All results below come from a machine-learned surrogate that estimates what the named method would give; none is a calculation or measurement. Some random noise has been added.

What does ML-estimated r2SCAN give for the interfacial segregation energy (energy at the preferred interface site, taking the semiconductor interior as zero) of a single F interstitial at the interface of Si(001) with an overlayer of Mo<sub>3</sub>Ga (remark: an idealized interface)? about -1.18 eV.
The ML-estimated r2SCAN dopant segregation energy for As occupying one Ge site at the Ru<sub>2</sub>Si/Ge(110) interface (remark: an idealized interface) is -1.15 eV.
Estimated segregation energy (energy change on moving the dopant from inside the semiconductor to its most stable interface site) for interstitial Au at the Si(001) face beneath a layer of a-Ga<sub>0.7</sub>La<sub>0.3</sub>O<sub>1.5</sub> (remark: an idealized interface; a learned potential made the glass) (ML-estimated r2SCAN): about -1.37 eV.
As for an interstitial C atom placed at the ScSi (CrB type)-on-Si(111) interface (remark: an idealized interface), the segregation energy with ML-estimated r2SCAN comes out at -2.9 eV.
The ML-estimated r2SCAN number for the interfacial segregation energy of B occupying one Si site at the Si(001) face beneath a layer of HfGe (remark: an idealized interface) is -1.39 eV.
We consider the Hf_i defect at the interface of Ge(111) with an overlayer of Pd<sub>2</sub>Ge (Fe2P type) (remark: an idealized interface), for which the ML-estimated r2SCAN bulk-to-interface segregation energy is -3.6 eV.
Applied to Si on a host lattice site in the interfacial region of EuSi<sub>2</sub> (ThSi2 type)/Ge(110) (remark: an idealized interface), ML-estimated r2SCAN gives the interfacial segregation energy (energy at the preferred interface site, taking the semiconductor interior as zero) as about -0.3 eV.
Modelling one Se atom in place of a host Ge atom at an interface site in the ZrPt<sub>3</sub>/Ge(110) stack (remark: an idealized interface) with ML-estimated r2SCAN, one finds that the interfacial dopant segregation energy is about -1.72 eV.
Checked the ML-estimated r2SCAN bulk-to-interface segregation energy for one B atom in an interstitial position at the plane of contact between Ti<sub>2</sub>Cu<sub>3</sub> and Ge(001) (remark: an idealized interface) and got -3.3 eV.
The ML-estimated r2SCAN prediction for the energy of segregation (dopant at the optimal interface site minus dopant in the semiconductor) of Zn occupying one Ge site at the interface of Ge(110) with an overlayer of W (remark: an idealized interface) is -1.1 eV.
System: Ga substituting for Si at the interface of Si(001) with an overlayer of HfIr<sub>3</sub> (remark: an idealized interface); functional: ML-estimated r2SCAN; interface segregation energy (lowest-energy interface site minus semiconductor bulk site): -1.32 eV.
Property: best-site segregation energy (interface minus semiconductor interior); system: interstitial Ru at the interface between MoNi<sub>3</sub> and Ge(111) (remark: an idealized interface); ML-estimated r2SCAN value: about -1.93 eV.
For a single vanadium interstitial at the interface of VCoSi on Si(111) (remark: an idealized interface), the ML-estimated r2SCAN interface segregation energy (referenced to the dopant inside the semiconductor, negative if the best interface site attracts it) is about -2.1 eV.
The ML-estimated r2SCAN data give the dopant segregation energy for the Se-on-Si substitution at the interface that Si(001) forms with PtGe (MnP type) (remark: an idealized interface) as -1.32 eV.
For Bi on a host lattice site sitting between the Sb film and the Si(001) surface (remark: an idealized interface), the ML-estimated r2SCAN dopant segregation energy (best interface site relative to the semiconductor interior, negative if the interface is preferred) is -1.0 eV.
